| Formula | Symmetry | Case | Functional | Remark | Result |
|---|---|---|---|---|---|
| SrTe | Fm-3m, #225 | nitrogen incorporated on the tellurium sublattice (N_Te) | ML-HSE06 | further charges may be stable | trap depth E_c − E_t (+/0) 1.86 eV |
| Cs2TlNbS4 | C2/m, #12 | - | ML-r²SCAN+rVV10 | - | estimated energy gap including spin-orbit interaction 2.54 eV |
| IrGa4Al | I4/mcm | - | ML-r2SCAN | - | elastic stiffness constant C13 78 GPa |
| Sc9Mg5Ni4 | P4/mmm, #123 | - | ML-r2SCAN | - | L* 76.7 |
| Ca2TiSnTe2O10 | P-1, #2 | palladium incorporated on the tin sublattice (Pd_Sn) | ML-r²SCAN with HSE06 band edges | further charges may be stable | trap depth E_c − E_t (0/−) 2.79 eV |
| Sr2Ca5Mn3I20 | P2/m, #10 | - | ML-r²SCAN+U+rVV10 shifted to the HSE06 gap | - | index of refraction n for 589 nm light 2.03 |
| BaLu2Si3O10 | P21/m | - | ML-r2SCAN | - | hole DOS effective mass 9.4 m0 |
| In5Pd2 | C2/c, #15 | - | ML-r2SCAN | - | atomic volume 22.0 Å³/atom |